Machine-learning estimates, not calculations

orthorhombic Si2N2O, Mg_Si-Cl_i pair / ML-predicted HSE06 (remark: shallow levels aren't counted) / CBM-referenced depth of ε(-1/-2) 2.52 eV
hafnon, HfSiO4, S in place of one O atom paired with Ti substituting for Hf / ML-HSE06 / fixed-charge binding energy for S_O(0) + Ti_Hf(-1) → S_O–Ti_Hf(-1) 0.58 eV
zinc-blende InP, Sb on the In sublattice directly beside one Ga atom in place of a host In atom / surrogate HSE06 / binding energy (positive if they attract) (Ga_In(0) + Sb_In(+2) → Ga_In–Sb_In(+2)) 0.02 eV
diamond, In on C's site next to Sn on C's site / estimated HSE06 (remark: shallow levels aren't counted) / +2/+1 thermodynamic level below the CBM 5.27 eV
quartz-type GeO2, Be_Ge substitutional defect immediately neighbouring a single Ga atom replacing O / ML-estimated HSE06 (remark: shallow levels aren't counted) / depth of the +4/+3 level below the CBM 5.33 eV
bulk 2H-MoS2, nearest-neighbour configuration of Mg occupying one Mo site and Ti at a site normally held by Mo / estimated HSE06 / binding energy at E_F = mid-gap 0 eV
bixbyite Sc2O3, tantalum substituting for scandium beside phosphorus at an oxygen site / ML-HSE06 (remark: shallow levels aren't counted) / +1/0 level, VBM-referenced 4.82 eV
InGaZnO4 (P2/m), nearest-neighbour configuration of a single Ca atom replacing Zn and As substituting for Ga, an ordered alloy / ML-predicted HSE06 / fixed-charge binding energy (q = 0) 0.16 eV
CuAu-I ordered InGaAs2, substitutional Cl on the As site with the Sn-on-Ga substitution as its nearest neighbour, an ordered alloy / surrogate HSE06 / binding energy (positive if they attract) (Fermi level at the valence band's top) -0.71 eV
bulk 2H-WS2, Na substituting for W next to a Co interstitial / estimated HSE06 (remark: shallow levels aren't counted) / transition level for 0/-1 relative to the VBM 0.29 eV
theta-Al2O3, single As atom replacing Al as a nearest neighbour of the Ti_Al substitutional defect / estimated HSE06 (remark: shallow levels aren't counted) / ε(+2/+1) − E_V 2.66 eV
2H-WSe2, nearest-neighbor pair of a N atom occupying a Se site and C replacing a W atom / ML-estimated HSE06 / binding energy when E_F lies at the valence band's top -0.21 eV
zinc-blende GaAs, Al_Ga-Re_Ga complex / surrogate HSE06 (remark: shallow levels aren't counted) / +2/+1 level relative to the VBM 0.21 eV
SiGe, ordered as zinc blende (the real alloy is random), Cu substituting for Ge adjacent to Be occupying one Ge site / estimated HSE06 / reaction energy gain for Be_Ge(-2) + Cu_Ge(0) + 2 h⁺ → Be_Ge–Cu_Ge(0) 0.51 eV
ZnO (P63mc), N migration by the vacancy mechanism, wurtzite, on O's site, paired with a vacancy of O, charge -1 / ML-HSE06 / hopping barrier for long-range diffusion 2.84 eV
HfO2 (Pca21), calcium atom occupying a hafnium site next to a silicon atom occupying a hafnium site / ML-predicted HSE06 / binding energy with the Fermi level at mid-gap 0.58 eV
ZnTe (F-43m), Mn on the Zn site paired with substitutional Na on the Zn sublattice / surrogate HSE06 / stabilization energy of the pair in Mn_Zn(0) + Na_Zn(-1) → Mn_Zn–Na_Zn(-1) 0.1 eV
α-GaN, Cr atom at an interstitial site paired with a K atom at an interstitial site / ML-predicted HSE06 / binding energy of the complex formed via Cr_i(0) + K_i(+1) → Cr_i–K_i(+1) 0.35 eV
rutile SnO2, Sc_Sn-Cu_i pair / ML-estimated HSE06 / pair binding energy (Sc_Sn(-1) + Cu_i(+1) → Sc_Sn–Cu_i(0)) 0.94 eV
HfZrO4 (Pc), Cu_Zr-La_Hf pair, an ordered alloy / ML-predicted HSE06 (remark: shallow levels aren't counted) / thermodynamic -1/-2 level above the valence band 1.44 eV
BAs (F-43m), copper migration by the vacancy mechanism, zinc-blende, on B's site, paired with a vacancy of B, charge 0 / estimated r2SCAN / activation energy for migration 2.92 eV
GaSb (F-43m), mobile interstitial Ge [0], zinc-blende / ML-predicted HSE06 / kinetic barrier to long-range diffusion 0.67 eV
silicon, interstitial Mn next to interstitial Mn / ML-predicted HSE06 (remark: shallow levels aren't counted) / +1/0 level relative to the VBM 0.87 eV
ZrSiO4 (I41/amd), vacancy-mediated As diffusion, zircon-type, on O's site, paired with a vacancy of O, charge -1 / estimated r2SCAN / diffusion barrier 3.94 eV
monoclinic ZrO2, nearest-neighbor pair of Sr substituting for Zr and a Re_Zr substitution / ML-HSE06 / binding energy (Fermi level at the host's own trapped hole's level) -0.11 eV
beta-Ga2O3 (C2/m), Ge_Ga-Zn_Ga pair / surrogate HSE06 / pair binding energy at total charge 0 0.52 eV
hexagonal La2O3, substitutional Hf on the La site next to an extra N atom between lattice sites / surrogate HSE06 (remark: shallow levels aren't counted) / transition level below conduction band (-1/-2) 0.35 eV
bixbyite In2O3, C_O-Cl_O complex / ML-estimated HSE06 / binding energy (positive if they attract) (Fermi level at mid-gap) -1.16 eV
zinc-blende CdTe (F-43m), Ge at a site normally held by Cd adjacent to a single Ga atom replacing Cd / surrogate HSE06 / binding energy for all-neutral constituents 0.17 eV
rutile TiO2, substitutional Be on the Ti sublattice next to a V_Ti vacancy / ML-predicted HSE06 / binding energy of the -2 complex 0.4 eV
α-quartz SiO2 (P3221), Cd_Si-Te_O complex / surrogate HSE06 / complex binding energy, Cd_Si(+1) + Te_O(+2) → Cd_Si–Te_O(+3) 5.96 eV
zinc-blende ZnSe, Br atom occupying a Se site beside an Al_Zn substitution / ML-predicted HSE06 / binding energy (positive if they attract) (Al_Zn(+1) + Br_Se(+1) + 2 e⁻ → Al_Zn–Br_Se(0)) -0.22 eV